Machine-learning estimates

According to ML-r2SCAN+rVV10, CHf₂Te₂ (space group No. 164) has a reflectance (650 nm) of 40.0 %.
At the ML-DFT (r2SCAN) level, Ga₁₀H₁₀N₂O₆Zn (space group No. 15) shows a r2SCAN gap without the coupling of 2.97 eV.
According to ML-DFT (r2SCAN), Mn4Bi6BrClO12 (space group P1) (at 300 K) has a lattice thermal conductivity of 1.18 W/(m K).
At the ML-DFT (r2SCAN) level, AsLi₂RbS₄ (space group No. 121) shows a largest shear d of 13.4 pC/N.
According to ML-r2SCAN+rVV10, NiAl(110) on MgGa2O4(001) (spinel structure) (remark: this method failed a lab check) has a contact angle of 125 degrees.
At the ML-r2SCAN+rVV10 level, a neutral Ga vacancy in Ca5Ga2P2 (space group Cmce) (Ga-rich) shows a unrelaxed formation energy of 1.33 eV.
According to ML-hybrid DFT (HSE06), OsSbSe (space group No. 20) has a reflectance below the gap of 0.356.
According to ML-DFT (r2SCAN), As₆CaNb₄O₂₀ (space group No. 2) has an estimated least direct gap with spin-orbit coupling of 2.55 eV.
According to ML-DFT (r2SCAN), strontium lanthanum silicide (Sr₃La₃Si₄) (space group No. 38) has a reflectance (650 nm) of 46.0 %.
At the ML-DFT (r2SCAN) level, calcium gallium phosphide (Ca₃Ga₃P) (space group No. 11) shows an interband ε2 (0.5 eV) of 9.7.
At the ML-DFT (r2SCAN) level, CaSeO₃ (calcium selenite) (space group No. 11) shows a gap slope with pressure of -28 meV/GPa.
According to ML-DFT (r2SCAN), SrHfUO6 (space group P-31c) has a hole mass (in the ab plane) of 4.1 m_e.